ML-r2SCAN with HSE06's shift predicts that amorphous Ge17In4Zn79 (remark: a learned potential made the glass; this method failed a lab check) has an estimated Eg (Tauc) of 1.49 eV.

ML-r2SCAN+rVV10 predicts that In(101) on LiAlO2(100) (γ-LiAlO2 structure) (remark: this method failed a lab check) has an ideal work of separation of 0.36 J m-2.

ML-r2SCAN on a learned potential's paths predicts that In vacancy (V_In) diffusion in B3InNb2 in No. 65 (path: the easiest) has a diffusion energy barrier of 0.67 eV.

ML-r2SCAN+rVV10 with HSE06 band edges predicts that a Pt(111) coating on KCl(001) (rock salt type) has an electron Schottky barrier of 3.73 eV.